At the ML-r2SCAN with HSE06's shift level, melt-quenched amorphous Se-Sb-Hf (14 at.% Sb and 4 at.% Hf, balance Se) (remark: a learned potential made the glass; this method failed a lab check) shows an estimated Tauc gap of 1.29 eV.
At the ML-r2SCAN with HSE06's shift level, amorphous Bi87Pb13 oxynitride with 55% N (remark: a learned potential made the glass; this method failed a lab check) shows an estimated Tauc gap of 1.93 eV.
At the ML-r2SCAN with HSE06's shift level, melt-quenched amorphous Te-Ge-As (33 at.% Ge and 7 at.% As, balance Te) (remark: a learned potential made the glass; this method failed a lab check) shows an estimated Tauc gap of 0.49 eV.
At the ML-r2SCAN with HSE06's shift level, melt-quenched amorphous Si-Ge-As (22 at.% Ge and 16 at.% As, balance Si) (remark: a learned potential made the glass; this method failed a lab check) shows an estimated Tauc gap of 1.15 eV.
According to ML-r2SCAN with HSE06's shift, amorphous Ge28Zn7Se65 (remark: a learned potential made the glass; this method failed a lab check) has an estimated Tauc gap of 1.56 eV.
According to ML-r2SCAN with HSE06's shift, melt-quenched amorphous tin aluminum silicon oxide (Sn0.69Al0.18Si0.13O1.91) (remark: a learned potential made the glass; this method failed a lab check) has an estimated Tauc gap of 2.78 eV.
At the ML-r2SCAN with HSE06's shift level, melt-quenched amorphous Te-Ga-As (23 at.% Ga and 15 at.% As, balance Te) (remark: a learned potential made the glass; this method failed a lab check) shows an estimated Tauc gap of 0.77 eV.
According to ML-r2SCAN with HSE06's shift, melt-quenched amorphous Ta-Hf-O (cation ratio Ta:Hf = 76:24) (remark: a learned potential made the glass; this method failed a lab check) has an estimated Tauc gap of 4.72 eV.
According to ML-r2SCAN with HSE06's shift, melt-quenched amorphous Si37.2Ba4.6O16.9N41.4 (remark: a learned potential made the glass; this method failed a lab check) has an estimated Tauc gap of 4.59 eV.
At the ML-r2SCAN with HSE06's shift level, melt-quenched amorphous S-Sn (28 at.% Sn, balance S) (remark: a learned potential made the glass; this method failed a lab check) shows an estimated Tauc gap of 1.51 eV.
At the ML-r2SCAN with HSE06's shift level, melt-quenched amorphous In-Sn-W-O (cation ratio In:Sn:W = 82:11:7) (remark: a learned potential made the glass; this method failed a lab check) shows an estimated Tauc gap of 2.54 eV.
At the ML-r2SCAN with HSE06's shift level, melt-quenched amorphous silicon hafnium magnesium tungsten oxide (Si0.52Hf0.17Mg0.17W0.14O1.97) (remark: a learned potential made the glass; this method failed a lab check) shows an estimated Tauc gap of 4.68 eV.
According to ML-r2SCAN with HSE06's shift, melt-quenched amorphous Si29.1Mg10.8O42.7N17.5 (remark: a learned potential made the glass; this method failed a lab check) has an estimated Tauc gap of 5.45 eV.
At the ML-r2SCAN with HSE06's shift level, melt-quenched amorphous Se-Ge-Si (12 at.% Ge and 11 at.% Si, balance Se) (remark: a learned potential made the glass; this method failed a lab check) shows an estimated Tauc gap of 1.75 eV.
According to ML-r2SCAN with HSE06's shift, amorphous Si79K11As7Mg3 oxide (remark: a learned potential made the glass; this method failed a lab check) has an estimated Tauc gap of 6.12 eV.
At the ML-r2SCAN with HSE06's shift level, melt-quenched amorphous boron magnesium oxide (B0.69Mg0.31O1.345) (remark: a learned potential made the glass; this method failed a lab check) shows an estimated Tauc gap of 6.95 eV.
According to ML-r2SCAN with HSE06's shift, melt-quenched amorphous S-Te-Sn (41 at.% Te and 5 at.% Sn, balance S) (remark: a learned potential made the glass; this method failed a lab check) has an estimated Tauc gap of 0.77 eV.
According to ML-r2SCAN with HSE06's shift, amorphous Pt96Hf4 oxide (remark: a learned potential made the glass; this method failed a lab check) has an estimated Tauc gap of 3.54 eV.
At the ML-r2SCAN with HSE06's shift level, melt-quenched amorphous Ta-Al-O (cation ratio Ta:Al = 82:18) (remark: a learned potential made the glass; this method failed a lab check) shows an estimated Tauc gap of 4.74 eV.
According to ML-r2SCAN with HSE06's shift, melt-quenched amorphous (Si0.85Zr0.15)O2 (remark: a learned potential made the glass; this method failed a lab check) has an estimated Tauc gap of 6.13 eV.
At the ML-r2SCAN with HSE06's shift level, melt-quenched amorphous Ge-Se-Sb (34 at.% Se and 12 at.% Sb, balance Ge) (remark: a learned potential made the glass; this method failed a lab check) shows an estimated Tauc gap of 0.48 eV.
At the ML-r2SCAN with HSE06's shift level, melt-quenched amorphous Se-Mg-Te (43 at.% Mg and 10 at.% Te, balance Se) (remark: a learned potential made the glass; this method failed a lab check) shows an estimated Tauc gap of 2.40 eV.
At the ML-r2SCAN with HSE06's shift level, melt-quenched amorphous Si-Li-O (cation ratio Si:Li = 82:18) (remark: a learned potential made the glass; this method failed a lab check) shows an estimated Tauc gap of 7.29 eV.
At the ML-r2SCAN with HSE06's shift level, amorphous B87Ti13 oxide (remark: a learned potential made the glass; this method failed a lab check) shows an estimated Tauc gap of 5.02 eV.